Learned estimates of DFT results for materials that may not exist (not first-principles results):

nickel oxide NiO [Fm-3m, #225], Ni diffusion via vacancies, ion charge: 2, path: the easiest | ML-HSE06 on a learned potential's paths | migration barrier 1.95 eV
ScAl2Ge [P4/mmm], Ge migration by the vacancy mechanism, path: the easiest | ML-r2SCAN on a learned potential's paths | migration barrier 0.90 eV